Estimates for ideal, clean interfaces

compound, method, remark, separation work [J/m^2]
Pd(100)/tetragonal ZrO2(001) junction, surrogate r²SCAN+rVV10, this method failed a lab check: work of separation, 1.34
Fm-3m Co2MnSi(110) on P63/mmc AuSn(0001), surrogate r²SCAN+rVV10, -, 2.43
Sc3InN(111)/Cu3Sn(001) junction, surrogate r²SCAN+rVV10, -, 2.57
Fm-3m Pb(111) on P63/mmc V2GaC(10-10), surrogate r²SCAN+rVV10, -, 1.26
Pd7Se2(001)/GaAs(110) junction, surrogate r²SCAN+rVV10, this method failed a lab check: work of separation, 1.56
TiSb2(112)/ZnO(0001)A junction, surrogate r²SCAN+rVV10, this method failed a lab check: work of separation, 1.95
P42/mnm CrO2(100) on P213 CoSi(100), surrogate r²SCAN+rVV10, -, 2.18
Fd-3m Si(110) on I-42d ZnSnP2(110), surrogate r²SCAN+rVV10, -, 2.48